These calculated values have been blurred a little, so none is exact.

Applied to Mg on Ga's site next to interstitial H in wurtzite GaN (P63mc), approximate HSE06 gives the association energy (> 0 is attractive) for E_F at the VBM as 0.67 eV.
For the (Zn_In–V_In) defect complex in ZB InP (remark: Zn_In–v_In can rearrange into a lower defect; v_In can rearrange into a lower defect), approximate r²SCAN gives the association energy (> 0 is attractive) for Zn_In[-1] + V_In[-2] → (Zn_In–V_In)[-3] as -0.5 eV.
The approximate HSE06 value of the association energy (> 0 is attractive) for Mg_Hf[+1] + Sr_Hf[0] → (Mg_Hf–Sr_Hf)[+1] for the (Mg_Hf–Sr_Hf) defect complex in monoclinic ZrHfO₄ (No. 7, compositionally ordered alloy) (remark: the host may rearrange around Mg_Hf–Sr_Hf(+1); the host may rearrange around Mg_Hf(+1); a lower state of Mg_Hf(+1) may be missing) is 1.28 eV.
According to approximate r²SCAN, the association energy (> 0 is attractive) for V_Ca[-2] + V_F[0] → (V_Ca–V_F)[-2] for a vacancy of Ca next to a vacancy of F in CaF2 (Fm-3m) equals about 0.10 eV.
At the approximate r²SCAN level, the association energy (> 0 is attractive) for B_Ga[0] + Mn_Ga[+1] → (B_Ga–Mn_Ga)[+1] for the (B_Ga–Mn_Ga) defect complex in wurtzite GaN is 0.16 eV.
Based on approximate r²SCAN, the association energy (> 0 is attractive) for As_Si[+1] + Mg_Si[0] → (As_Si–Mg_Si)[+1] for the (As_Si–Mg_Si) defect complex in quartz (SiO₂) (No. 154) (remark: the host may rearrange around As_Si–Mg_Si(+1); the host may rearrange around Mg_Si(0)) is estimated at about 1.16 eV.
The approximate PBE0 functional places the association energy (> 0 is attractive) for Nb_Zr[+1] + Hᵢ[+1] → (Nb_Zr–Hᵢ)[+2] for the (Nb_Zr–Hᵢ) defect complex in monoclinic ZrO₂ at 0.14 eV.
With exchange and correlation described by approximate r²SCAN, the association energy (> 0 is attractive) for Se_S[0] + V_Mo[0] → (Se_S–V_Mo)[0] for the (Se_S–V_Mo) defect complex in molybdenite (MoS₂) (No. 194) is 0.67 eV.
We report the approximate HSE06 association energy (> 0 is attractive) for Ca_Ga[0] + Ti_Ga[+1] → (Ca_Ga–Ti_Ga)[+1] for the (Ca_Ga–Ti_Ga) defect complex in β-Ga₂O₃ as 0.8 eV.
In the approximate HSE06 description of the (Mg_Hf–Zr_Hf) defect complex in polar orthorhombic HfO₂ (No. 29) (remark: the host may rearrange around Mg_Hf–Zr_Hf(+1); the host may rearrange around Mg_Hf(+1)), the association energy (> 0 is attractive) for Fermi level at the host's own trapped hole's level is 0.5 eV.
Note on the (Sn_Hf–V_Hf) defect complex in monoclinic HfO₂ (No. 14) (remark: some electrons of Sn_Hf–v_Hf(-6) may be the host's own; Sn_Hf–v_Hf(-6) may not be converged; Sn_Hf–v_Hf can rearrange into a lower defect; the host may rearrange around Sn_Hf–v_Hf(-6); v_Hf(-4) may not be converged): association energy (> 0 is attractive) for E_F at the CBM with approximate HSE06 is about -1.16 eV.
Approximate PBE0 predicts the association energy (> 0 is attractive) for Hf_Al[+1] + V_Al[0] → (Hf_Al–V_Al)[+1] for the (Hf_Al–V_Al) defect complex in rhombohedral perovskite AlLaO₃ (remark: the host may rearrange around Hf_Al–v_Al(+1)) to be about -0.24 eV.
